Neural-network predictions for possibly hypothetical materials.

ML-r²SCAN+rVV10 with HSE06 band edges run on P2S3 (C2/m), Sn on P's site, in the growth that favours it most (remark: further charges may be stable) finished: defect formation energy at mid-gap = 0.72 eV